Within ML-r2SCAN, Pt₂VGa (#123) is found to have a rigidity modulus of 92 GPa.
Rh₄CdGa₃Pb (#129) was studied in ML-PBEsol, where its rigidity modulus equals 45.2 GPa.
Sc₂PtZn₂ (#225) was studied in ML-r2SCAN, where its rigidity modulus equals 43.6 GPa.
Within ML-r2SCAN, YZr2SN (P-42m) is found to have a rigidity modulus of 76 GPa.